Approximate values: calculated results with some random noise added.

The VBM of In₂Se₃-oct relative to ZrNI obtained with approximate r²SCAN+rVV10 with HSE06 band edges for a bilayer with zirconium nitride iodide on top of In2Se3-oct (remark: unreliable, as it has next to no gap; this method failed a lab check: barrier for holes) is -0.78 eV.
Density functional theory with approximate r²SCAN+rVV10 with HSE06 band edges puts the VBM of BiOBr relative to SbI₃ for SbI3 on BiOBr (remark: this method failed a lab check: barrier for holes) at -1.5 eV.
With exchange and correlation described by approximate r²SCAN+rVV10 with HSE06 band edges, the VBM of BiTeCl relative to PtSSe for a bilayer with PtSSe on top of bismuth tellurochloride (remark: this method failed a lab check: barrier for holes) is about -0.99 eV.
Approximate r²SCAN+rVV10 with HSE06 band edges puts the VBM of WSSe relative to ZrSeS for a bilayer with ZrSeS on top of WSSe (remark: this method failed a lab check: barrier for holes) at 0.7 eV.
[approximate r²SCAN+rVV10 with HSE06 band edges] The VBM of HfSe₂ relative to PtSSe for PtSSe on HfSe2 (remark: this method failed a lab check: barrier for holes) is -0.11 eV.
This section concerns WTeSe on HfS2 (remark: this method failed a lab check: barrier for holes), whose VBM of HfS₂ relative to WTeSe in approximate r²SCAN+rVV10 with HSE06 band edges is about -1.01 eV.
In the case of a bilayer with tungsten diselenide on top of titanium nitride bromide (remark: unreliable, as it has next to no gap; this method failed a lab check: barrier for holes), the VBM of TiNBr relative to WSe₂ from approximate r²SCAN+rVV10 with HSE06 band edges is -2.2 eV.
Question: For a bilayer with molybdenum disulfide on top of lead iodide (remark: this method failed a lab check: barrier for holes), what is the VBM of PbI₂ relative to MoS₂ in approximate r²SCAN+rVV10 with HSE06 band edges? Answer: -0.92 eV.
If approximate r²SCAN+rVV10 with HSE06 band edges is used for a bilayer with bismuth oxychloride on top of bismuth telluride (remark: this method failed a lab check: barrier for holes), the resulting VBM of Bi₂Te₃ relative to BiOCl is 2.18 eV.
Modelling a bilayer with germanium monohydride on top of MgPSe₃ (remark: this method failed a lab check: barrier for holes) with approximate r²SCAN+rVV10 with HSE06 band edges, one finds that the VBM of MgPSe₃ relative to GeH is -1.45 eV.
In approximate r²SCAN+rVV10 with HSE06 band edges, the VBM of MoSi₂N₄ relative to Bi₂Te₃ associated with a bilayer with bismuth telluride on top of MoSi₂N₄ (remark: this method failed a lab check: barrier for holes) is 0.19 eV.
Entry for PbFI on MoTe2 (remark: this method failed a lab check: barrier for holes): approximate r²SCAN+rVV10 with HSE06 band edges VBM of MoTe₂ relative to PbFI = 1.8 eV.
For a bilayer with tin disulfide on top of zirconium nitride chloride (remark: this method failed a lab check: barrier for holes), the approximate r²SCAN+rVV10 with HSE06 band edges VBM of ZrNCl relative to SnS₂ is -0.16 eV.
The approximate r²SCAN+rVV10 with HSE06 band edges result for the VBM of WTeS relative to Mo₀.₂₅W₀.₇₅Se₂ of a bilayer with Mo₀.₂₅W₀.₇₅Se₂ on top of WTeS (remark: this method failed a lab check: barrier for holes) is about -0.28 eV.
Modelling a bilayer with BiClTe on top of WSeTe (remark: this method failed a lab check: barrier for holes) with approximate r²SCAN+rVV10 with HSE06 band edges, one finds that the VBM of WSeTe relative to BiClTe is 1.55 eV.
For a bilayer with bismuth oxychloride on top of molybdenum diselenide (remark: this method failed a lab check: barrier for holes), the approximate r²SCAN+rVV10 with HSE06 band edges VBM of MoSe₂ relative to BiOCl is about 2.61 eV.
